{"compound": "Y4BiTe2S", "space_group": "P2/m", "method": "ML-r2SCAN+rVV10", "daylight through a 10 nm film [%]": 52.1}
{"compound": "BaAu2GaSn", "space_group": "P4/nmm", "method": "ML-DFT-r2SCAN", "daylight through a 10 nm film [%]": 28.2}
{"compound": "Ti4AsN", "space_group": "P2/m", "method": "ML-r2SCAN+rVV10", "daylight through a 10 nm film [%]": 23.1}
{"compound": "intermetallic LaIrPd2Sn4", "space_group": "No. 4", "method": "ML-DFT-r2SCAN", "daylight through a 10 nm film [%]": 23.7}
{"compound": "TmMgSn", "space_group": "I4/mmm", "method": "ML-DFT-r2SCAN", "daylight through a 10 nm film [%]": 27.8}
{"compound": "La2AgMg3In4", "space_group": "P-4m2", "method": "ML-DFT-r2SCAN", "daylight through a 10 nm film [%]": 24.9}
{"compound": "Ni3RhPt2", "space_group": "P4/mmm", "method": "ML-DFT-r2SCAN", "daylight through a 10 nm film [%]": 17.2}
{"compound": "intermetallic Sc5Pd2Bi", "space_group": "No. 140", "method": "ML-DFT-r2SCAN", "daylight through a 10 nm film [%]": 40.1}